Estimates, from a fitted model

RbSH has an ML-estimated melting temperature of 560 K at room temperature.
KZnN has an ML-estimated bandgap of 1.18 eV at room temperature.
EuF2As1.96Sb0.04 has an ML-estimated Debye temperature of 226 K at room temperature.
Pb0.2Sn0.8Se0.13Te0.87 has an ML-estimated Debye temperature of 180 K at room temperature.
Nb2CIr2 (P-3m1) has an ML-estimated lattice constant a of 5.680 ångströms at room temperature.
RbTa3CuCl9 has an ML-estimated bandgap of 0.80 eV at room temperature.
BaAsF7 has an ML-estimated bandgap of 8.11 eV at room temperature.
Mn4Zn2NiMoO12 has an ML-estimated highest phonon frequency of 89.5 meV at room temperature.
ZrCdAg2S4 has an ML-estimated Debye temperature of 179 K at room temperature.
Mg0.66Fe0.34O has an ML-estimated elastic constant C44 of 100 GPa at room temperature.
PrAgSi has an ML-estimated Debye temperature of 292 K at room temperature.
CrCuTe2 has an ML-estimated total thermal conductivity of 1.27 W/(m K) at room temperature.
NbCr has an ML-estimated Debye temperature of 330 K at room temperature.
LiAlSeS has an ML-estimated bandgap of 4.23 eV at room temperature.
SbF5 (I4/m) has an ML-estimated melting temperature of 350 K at room temperature.
Al2FeCu has an ML-estimated enthalpy of formation from the elements of -0.21 eV/at. at room temperature.